Estimated by a model fitted to DFT

| Formula | Method | Remark | Ideal work of separation [J m⁻²] |
|---|---|---|---|
| Ti$_{2}$InN(0001) on Ti$_{3}$O(10$\bar{1}$1) | estimated r²SCAN+rVV10 | - | 3.9 |
| Pt(001)/Li$_{3}$PO$_{4}$(110) interface | estimated r²SCAN+rVV10 | this method failed a lab check: a work of adhesion's change between two substrates | 0.7 |
| Ti$_{6}$Ge$_{5}$(010) on Pd$_{3}$Te$_{2}$(010) | estimated r²SCAN+rVV10 | - | 2.6 |
| Cd(0001)/V$_{2}$C(110) interface | estimated r²SCAN+rVV10 | this method has passed no lab check, and failed one on pairs that react | 2.3 |
| ZrC(100) on PtS(001) | estimated r²SCAN+rVV10 | this method failed a lab check: work of separation | 2.4 |
| Co$_{2}$B(101) on Ru$_{5}$Si$_{3}$(010) | estimated r²SCAN+rVV10 | - | 4.2 |
| Sc(0001)/Mo$_{2}$N(100) interface | estimated r²SCAN+rVV10 | this method has passed no lab check, and failed one on pairs that react | 3.9 |
| NbB$_{2}$(10$\bar{1}$1) on Ti$_{3}$InN(110) | estimated r²SCAN+rVV10 | - | 4.5 |
| Ca(100) on BaNbO$_{3}$(110) | estimated r²SCAN+rVV10 | - | 1.5 |
| PbF$_{4}$(001) on cubic C(110) | estimated r²SCAN+rVV10 | - | 2.1 |
| P21/c MoO2(10-1) on Fm-3m ZrO2(110) | estimated r²SCAN+rVV10 | this method failed a lab check: work of separation | 1.2 |
| TaNi$_{3}$(001) on YTaO$_{4}$(001) | estimated r²SCAN+rVV10 | this method failed a lab check: work of separation | 1.4 |
| F-43m BAs(110) on Fddd Ag2SeO4(011) | estimated r²SCAN+rVV10 | - | 1.1 |
| Bi(0001) on InF$_{3}$(01$\bar{1}$2) | estimated r²SCAN+rVV10 | this method failed a lab check: work of separation | 0.5 |
| BaSrTi$_{2}$O$_{6}$(110) [perovskite (100)] on NaCl(100) | estimated r²SCAN+rVV10 | - | 1.1 |
| NiMnSb(111) on Nb$_{2}$GaC(0001) | estimated r²SCAN+rVV10 | - | 3.7 |
| SrF$_{2}$(110) on Rb$_{2}$TeCl$_{6}$(110) | estimated r²SCAN+rVV10 | - | 0.2 |
| Cmcm ScGe(001) on Cmcm ZrSi2(010) | estimated r²SCAN+rVV10 | - | 2.8 |
| Nb$_{5}$N$_{6}$(10$\bar{1}$0) on Nb$_{3}$Au(100) | estimated r²SCAN+rVV10 | - | 4.7 |
| Nb$_{5}$Se$_{4}$(110) on CaIn$_{2}$P$_{2}$(0001) | estimated r²SCAN+rVV10 | this method failed a lab check: work of separation | 1.2 |
| Pm-3m ErMg(110) on I4/mcm Cr5B3(001) | estimated r²SCAN+rVV10 | - | 3.8 |
| TaRu(110) on Ta$_{4}$N$_{5}$(100) | estimated r²SCAN+rVV10 | - | 4.1 |
| tetragonal MoO$_{2}$(100) on NiGe(001) | estimated r²SCAN+rVV10 | - | 1 |
| HgCdTe$_{2}$(001) [zincblende (100)] on LiO(10$\bar{1}$2) | estimated r²SCAN+rVV10 | - | 0.5 |
| Sm(0001) on YB$_{12}$(111) | estimated r²SCAN+rVV10 | - | 4.4 |
| CuAu$_{3}$(110) on Sr$_{2}$NBr(10$\bar{1}$4) | estimated r²SCAN+rVV10 | this method failed a lab check: work of separation | 1.5 |
| Ta$_{2}$N(11$\bar{2}$$\bar{1}$) on Hf$_{2}$Ge(112) | estimated r²SCAN+rVV10 | - | 3.6 |
| Cu$_{2}$HgSiTe$_{4}$(001) on BaO(100) | estimated r²SCAN+rVV10 | - | 0.6 |
| La$_{2}$O$_{2}$S(0001) on Rb$_{2}$TeCl$_{6}$(111) | estimated r²SCAN+rVV10 | - | 0.5 |
| R-3m Bi(01-15) on Pnma NiGe(101) | estimated r²SCAN+rVV10 | - | 1.4 |
| CrB(010) on NbP(001) | estimated r²SCAN+rVV10 | - | 4.6 |
| Y$_{5}$Ge$_{3}$(0001) on Li$_{3}$P(10$\bar{1}$0) | estimated r²SCAN+rVV10 | this method failed a lab check: work of separation | 1.5 |